# Estimates from a network trained on simulations for materials that may not exist (not first-principles results)

Cu₂Mn₃O₈(311̄) slab (No. 12) | ML-r2SCAN+U | E_surf: 1.09 J/m^2
Zr3Si (P42/n), (310) surface | ML-r2SCAN+rVV10 | E_surf: 2.18 J/m^2
Cr₃O₁₃P₃(101) slab (No. 11) | ML-r2SCAN | E_surf: 0.98 J/m^2
Ga4BiAs3 (P-43m), (211) surface | ML-r2SCAN+rVV10 | E_surf: 0.82 J/m^2
distrontium silicide(001) slab (No. 62) | ML-r2SCAN | E_surf: 0.62 J/m^2
Ni₃Si₂(101̄4) slab (No. 166) | ML-r2SCAN | E_surf: 1.71 J/m^2
Y3Pt5Pd2 (P4/mbm), (100) surface | ML-r2SCAN | E_surf: 1.59 J/m^2
Sr4Hf3TiO12 (Im-3m), (100) surface | ML-r2SCAN+rVV10 | E_surf: 1.43 J/m^2